Surrogate-model predictions

According to ML-HSE06, the In_Hf-Hf_i complex in monoclinic HfO2 (P21/c) has a pair binding energy (In_Hf(-1) + Hf_i(0) → In_Hf–Hf_i(-1)) of 0.85 eV.